Estimates from a network trained on simulations for real and hypothetical materials (not simulated directly)

Crystal; Space group; System; Method; Remark; Result
a-SiO2/a-HfO2 interface with Ba–P oxide interlayer (cation ratio 75:25); -; -; ML-r2SCAN meta-GGA; "a learned potential made the glass; this method failed a lab check; the HfO2 is largely crystalline"; gate threshold voltage shift -1.179 V
Rh (111)/single-layer SnSe2 junction; -; -; ML-r2SCAN+rVV10 with HSE06 band edges; this method failed a lab check; electron Schottky barrier 0.12 eV
GaIn5Pt3Cs (001) surface; Pmmn, #59; -; ML-r2SCAN+rVV10; -; surface energy 0.18 J/m^2
ordered AgGa1.5Al0.5; C2/m, #12; -; ML-r2SCAN meta-GGA; -; Drude plasma energy ħΩ_p 6.41 eV
ErPt2 on CdS(000-1); -; -; ML-r2SCAN meta-GGA; -; interfacial energy σ -0.21 J/m^2
Ba2AgBr3; P21/m; -; ML-r2SCAN+rVV10; -; predicted band gap 0.97 eV
KYO2; R-3m; neutral Y vacancy, Y-rich; ML-r2SCAN meta-GGA; -; formation energy 13.68 eV
Sc20Sn5Sb4As6S5; P63mc; -; ML-r2SCAN meta-GGA; -; E_f -1.40 eV/atom